Estimates, from a fitted model

For each compound: ML-estimated enthalpy of formation ΔH_f [eV per atom]; ML-estimated Debye temperature [K]
Tl2SCl6: -0.68 150
RbH3AuI7: -0.42 99
lanthanum terbium copper oxide La1.85Tb0.15CuO4: -3.0 400
CeTb: -0.06 140
RuTl2: 0.18 170
cerium telluride Ce3Te: -0.9 180
europium erbium sulfide EuEr2S4: -2.4 270
rubidium thallium chloride RbTlCl2: -1.6 140
Ce-Pt compound CePt2: -1.1 220
Hf-Au compound HfAu: -0.59 250
Cs3SnHF8: -2.8 180
strontium cerium yttrium oxide SrCe0.9Y0.1O2.975: -3.5 410
LuOF (lutetium oxyfluoride) [No. 14]: -4.2 380
COsO4: -1.2 370
Y3Se4: -2.1 260
Ca3As4O13: -2.2 490
S9SmV3: -1.1 300
K5B3F14: -3.2 250
La2O0.8847Ta2.0643: -1.0 200
Nd3AlSe6 [Cmc21]: -1.9 240
Co9SiZr2: -0.36 410
cesium sodium praseodymium chloride Cs2NaPrCl6: -2.5 180
Ti0.885Cr0.112O0.0009S0.0009: 0.00 350
manganese hafnium oxide Mn0.001Hf0.999O2: -3.9 480
Ba3Si2SbF17: -3.6 290
InCl3 (indium(III) chloride): -1.4 170
Ga15Se22: -0.9 240
potassium tin oxide K2Sn4O9: -2.0 400
ReO (rhenium monoxide) [No. 187]: -0.9 430
ordered Na1.5Rb0.5MoO4: -2.2 320
Ga4CO4: -1.7 450
thallium oxide TlO2: -0.57 260